- amorphous Hf0.2Ti0.8O2 on MoSe2 monolayer: ML-r2SCAN with hybrid band edges (remark: a learned potential made the glass; this method failed a lab check) electron tunneling barrier 0.22 eV
- GdBiO3 [Cm], Bi vacancy: ML-r2SCAN with HSE06 band edges (remark: further charges may be stable) (+/0) defect level above the top of the valence band 1.00 eV